## Rb5H4I [Immm]
ML-HSE06 results
estimated energy band gap: 4.02 eV

## SrGeP [Pnma]
ML-HSE06 results
estimated energy band gap: 0.00 eV

## monoclinic HfPo2 [C2/m]
ML-HSE06 results
estimated energy band gap: 0.00 eV

## monoclinic Bi2TaAuO6 [P21/c]
ML-HSE06 results
estimated energy band gap: 2.56 eV

## cubic Ba2MgPtRh6 [Fm-3m]
ML-HSE06 results
estimated energy band gap: 0.00 eV

## hexagonal In2FeSiSn2N6 [P-62m]
ML-HSE06 results
estimated energy band gap: 0.47 eV

## tetragonal Li2BeZnAs2 [I-42d]
ML-G0W0 with spin-orbit coupling results
estimated energy band gap: 2.02 eV

## Ca7Sn3N2 [I4/mmm]
ML-HSE06 results
estimated energy band gap: 0.00 eV

## tetragonal Li8Ca7Ir4PbSe10 [I4mm]
ML-HSE06 results
estimated energy band gap: 0.16 eV

## rhombohedral SbS2 [R3m]
ML-HSE06 results
estimated energy band gap: 0.00 eV

## rhombohedral NiSnSb12Te20 [R-3m]
ML-HSE06 results
estimated energy band gap: 0.06 eV

## orthorhombic Cs2LiCuH4 [Fddd]
ML-HSE06 results
estimated energy band gap: 3.00 eV

## rhombohedral CsTmO2 [R-3m]
ML-HSE06+D3 results
remark: 4f levels left out
estimated energy band gap: 4.27 eV

## Y7S8 [Fm-3m]
ML-HSE06 results
estimated energy band gap: 0.00 eV

## orthorhombic CsCd2AlTe4 [C2221]
ML-HSEsol results
estimated energy band gap: 2.21 eV

## orthorhombic AlNbO4 [Pbcn]
ML-evGW0 results
estimated energy band gap: 4.99 eV

## monoclinic Ni3Dy2SnO8 [P2/m]
ML-HSE06 results
remark: 4f levels left out
estimated energy band gap: 3.72 eV

## monoclinic K7La2Ag2H3Cl12 [C2/c]
ML-HSE06 results
estimated energy band gap: 4.77 eV

## monoclinic Ag2TiAsS4 [C2/m]
ML-HSE06 results
estimated energy band gap: 0.19 eV

## HgCdBe2S4 [I-4]
ML-HSE06 results
estimated energy band gap: 2.90 eV

## monoclinic K6CaYMn2S4O4 [P21/m]
ML-HSE06 results
estimated energy band gap: 1.26 eV

## Pb4La2MgTe9 [R3m]
ML-HSE06 results
estimated energy band gap: 0.00 eV

## monoclinic C12H17N3O2S [Pc]
ML-HSE06 results
estimated energy band gap: 4.25 eV

## orthorhombic Ba2GeSe3F2 [Pnma]
ML-HSE06 results
estimated energy band gap: 2.97 eV

## monoclinic Ca2NdNbO6 [P21/c]
ML-HSE06 results
remark: 4f levels left out
estimated energy band gap: 4.92 eV

## C4H11N9O8 [P-1]
ML-DD-r²SCANH with spin-orbit coupling results
estimated energy band gap: 5.03 eV

## monoclinic CaInF5 [C2/c]
ML-HSE06 results
estimated energy band gap: 7.22 eV

## tetragonal BaCuAsS4 [I-4]
ML-HSE06 results
estimated energy band gap: 2.18 eV

## NaSrScNiTe2N2 [Pm]
ML-HSE06 results
estimated energy band gap: 0.07 eV

## triclinic K8VGaCu4Te4 [P-1]
ML-HSE06 results
estimated energy band gap: 1.39 eV

## orthorhombic LiZn2BO4 [Pmn21]
ML-HSE06 results
estimated energy band gap: 4.77 eV

## PoO(SeO3) [Ima2]
ML-HSE06 results
estimated energy band gap: 3.98 eV